# Learned estimates of DFT results for possibly hypothetical materials (not first-principles results)

- CrSrCsCl6 (P312, no. 149): ML-HSE06 predicted E_gap 4.26 eV
- AlTeI(101) surface (P21/c, no. 14): ML-r2SCAN+rVV10 VBM depth below vacuum 6.12 eV